Neural-network predictions (not calculations).

LaSr2Se4 (space group Cmcm) | ML-r²SCAN+rVV10 | λ at the reflectance dip 620 nm
SrHf3N4 (space group P63/mmc) | ML-r2SCAN | λ at the reflectance dip 449 nm
Sc3PtN (space group I4/mcm) | ML-r2SCAN | λ at the reflectance dip 562 nm
InGeTe3 (space group P21/m) | ML-r²SCAN+rVV10 | λ at the reflectance dip 570 nm
TiAu4Si2 (space group C2/m) | ML-r2SCAN | λ at the reflectance dip 517 nm
Ca2Ni6P3 (space group P-62m) | ML-r2SCAN | λ at the reflectance dip 526 nm
AlPt4Cu (space group C2/m) | ML-r2SCAN | λ at the reflectance dip 486 nm
Y3Cu2In9 (space group Immm) | ML-r2SCAN | λ at the reflectance dip 532 nm
Sc3Ir4Rh (space group R-3m) | ML-r2SCAN | λ at the reflectance dip 418 nm
NiPd5Zn6 (space group Cmmm) | ML-r2SCAN | λ at the reflectance dip 460 nm
MnNb2Zn4Co (space group P-421m) | ML-r2SCAN | λ at the reflectance dip 489 nm
Y2Rh3IrAu4 (space group P-4m2) | ML-r2SCAN | λ at the reflectance dip 498 nm